{"formula": "Cs2MgTe2", "sg": "Ibam", "xc": "ML-r2SCAN+rVV10", "predicted smallest valence-to-conduction band separation at the same k-point [eV]": 3.0}
{"formula": "GeHfTe4", "sg": "Cmc21", "xc": "ML-HSE06+D3", "predicted smallest valence-to-conduction band separation at the same k-point [eV]": 0.8}
{"formula": "K2O3S", "sg": "P-3", "xc": "ML-HSE06", "predicted smallest valence-to-conduction band separation at the same k-point [eV]": 6.4}
{"formula": "O6Sb2Sr", "sg": "P-31m", "xc": "ML-GW (G0W0@r2SCAN)", "predicted smallest valence-to-conduction band separation at the same k-point [eV]": 6.0}
{"formula": "Ca3Se4Sn", "sg": "R-3m", "xc": "ML-r²SCAN", "predicted smallest valence-to-conduction band separation at the same k-point [eV]": 1.9}
{"formula": "Mg3BeS4", "sg": "I-42m", "xc": "ML-r²SCAN", "predicted smallest valence-to-conduction band separation at the same k-point [eV]": 4.1}
{"formula": "La4O7Sn", "sg": "P-1", "xc": "ML-HSE06", "predicted smallest valence-to-conduction band separation at the same k-point [eV]": 3.1}
{"formula": "AgBr6Hg2Li", "sg": "R-3", "xc": "ML-HSE06", "predicted smallest valence-to-conduction band separation at the same k-point [eV]": 2.5}
{"formula": "AuSe3SrY", "sg": "C2/m", "xc": "ML-HSE06", "predicted smallest valence-to-conduction band separation at the same k-point [eV]": 0.8}
{"formula": "In10MgS6Se10", "sg": "Cm", "xc": "ML-r²SCAN", "predicted smallest valence-to-conduction band separation at the same k-point [eV]": 1.2}
{"formula": "Ag4K4S8TiZr", "sg": "C2/c", "xc": "ML-r2SCAN+rVV10", "predicted smallest valence-to-conduction band separation at the same k-point [eV]": 1.6}
{"formula": "AlB2LaO6", "sg": "C2/c", "xc": "ML-r2SCAN+rVV10", "predicted smallest valence-to-conduction band separation at the same k-point [eV]": 5.4}
{"formula": "O6SiZr2", "sg": "P-1", "xc": "ML-HSE06", "predicted smallest valence-to-conduction band separation at the same k-point [eV]": 5.7}
{"formula": "O4TiV2", "sg": "Cmmm", "xc": "ML-r2SCAN+rVV10", "predicted smallest valence-to-conduction band separation at the same k-point [eV]": 0.7}
{"formula": "GaKO2", "sg": "C2", "xc": "ML-r2SCAN+U", "predicted smallest valence-to-conduction band separation at the same k-point [eV]": 3.7}
{"formula": "SrCr2CdSe4O16", "sg": "C2/m", "xc": "ML-HSE06", "predicted smallest valence-to-conduction band separation at the same k-point [eV]": 3.2}